compound & method & remark & electron barrier [eV] \\
\hline
amorphous Er$_{0.6}$Be$_{0.4}$O$_{1.3}$/GaSb interface & ML-r²SCAN with hybrid band edges & a learned potential made the glass; this method failed a lab check; 4f levels left out & 2.59 \\
amorphous Sr$_{0.8}$Ga$_{0.2}$O$_{1.1}$/GaN interface & ML-r²SCAN with hybrid band edges & a learned potential made the glass; this method failed a lab check & 1.20 \\
amorphous Hf$_{0.8}$Mg$_{0.2}$O$_{1.8}$/4H-SiC interface & ML-r²SCAN with hybrid band edges & a learned potential made the glass; this method failed a lab check & 0.90 \\
amorphous Ta$_{0.8}$Ti$_{0.2}$O$_{2.4}$/Si interface & ML-r²SCAN with hybrid band edges & a learned potential made the glass; this method failed a lab check & 0.50 \\
amorphous As$_{0.7}$La$_{0.3}$O$_{1.6}$N$_{0.4}$/4H-SiC interface & ML-r²SCAN with hybrid band edges & a learned potential made the glass; this method failed a lab check & 0.69 \\
amorphous Sr$_{0.6}$Dy$_{0.4}$O$_{0.87}$N$_{0.22}$/GaN interface & ML-r²SCAN with hybrid band edges & a learned potential made the glass; this method failed a lab check; 4f levels left out & 0.65 \\
amorphous Ti$_{0.7}$P$_{0.3}$O$_{1.84}$N$_{0.2}$/GaN interface & ML-r²SCAN with hybrid band edges & a learned potential made the glass; this method failed a lab check & 1.06 \\
amorphous Pr$_{0.6}$Y$_{0.4}$O$_{1.5}$/GaN interface & ML-r²SCAN with hybrid band edges & a learned potential made the glass; this method failed a lab check; 4f levels left out & 1.44 \\
amorphous Si$_{x}$Hf$_{1-x}$Te$_{2}$ (x = 0.7)/Si interface & ML-r²SCAN with hybrid band edges & a learned potential made the glass; this method failed a lab check & 1.08 \\
amorphous Y$_{0.6}$Si$_{0.4}$O$_{1.7}$/Ge interface & ML-r²SCAN with hybrid band edges & a learned potential made the glass; this method failed a lab check & 3.23 \\
amorphous Hf$_{0.8}$Sr$_{0.2}$O$_{1.1}$N$_{0.47}$/InAlAs$_{2}$ interface & ML-r²SCAN with hybrid band edges & a learned potential made the glass; this method failed a lab check & 1.49 \\
amorphous Mg$_{0.8}$Nb$_{0.2}$O$_{1.11}$N$_{0.12}$/ML MoSe$_{2}$ interface & ML-r²SCAN with hybrid band edges & a learned potential made the glass; this method failed a lab check & 2.29 \\
amorphous ScSmO$_{3}$/GaN interface & ML-r²SCAN with hybrid band edges & a learned potential made the glass; this method failed a lab check; 4f levels left out & 1.50 \\
amorphous Hf$_{0.9}$Si$_{0.1}$O$_{1.45}$N$_{0.36}$/SiGe interface & ML-r²SCAN with hybrid band edges & a learned potential made the glass; this method failed a lab check & 1.71 \\
amorphous Al$_{0.9}$Mg$_{0.1}$O$_{1.45}$/ML MoSe$_{2}$ interface & ML-r²SCAN with hybrid band edges & a learned potential made the glass; this method failed a lab check & 1.88 \\
amorphous Al$_{0.5}$Si$_{0.5}$N$_{1.17}$/Ge$_{7}$Sn interface & ML-r²SCAN with hybrid band edges & a learned potential made the glass; this method failed a lab check & 2.53 \\
amorphous Y$_{0.9}$Be$_{0.1}$O$_{1.45}$/ML WS$_{2}$ interface & ML-r²SCAN with hybrid band edges & a learned potential made the glass; this method failed a lab check & 3.21 \\
amorphous Y0.7Ti0.3O1.2N0.3 on 4H-SiC & ML-r²SCAN with hybrid band edges & a learned potential made the glass; this method failed a lab check & -0.20 \\
amorphous ZrO$_{2}$/InAlAs$_{2}$ interface & ML-r²SCAN with hybrid band edges & a learned potential made the glass; this method failed a lab check & 1.28 \\
amorphous Sc0.6La0.4O1.5 on monolayer WS2 & ML-r²SCAN with hybrid band edges & a learned potential made the glass; this method failed a lab check & 3.17 \\
amorphous Al$_{0.6}$Si$_{0.4}$O$_{1.7}$/InAlAs$_{2}$ interface & ML-r²SCAN with hybrid band edges & a learned potential made the glass; this method failed a lab check & 2.59 \\
amorphous ZnO$_{0.73}$N$_{0.18}$/GaN interface & ML-r²SCAN with hybrid band edges & a learned potential made the glass; this method failed a lab check & -0.78 \\
amorphous Y$_{0.6}$Ge$_{0.4}$O$_{1.7}$/Ge interface & ML-r²SCAN with hybrid band edges & a learned potential made the glass; this method failed a lab check & 2.12 \\
amorphous ZrO$_{1.45}$N$_{0.36}$/Si interface & ML-r²SCAN with hybrid band edges & a learned potential made the glass; this method failed a lab check & 0.76 \\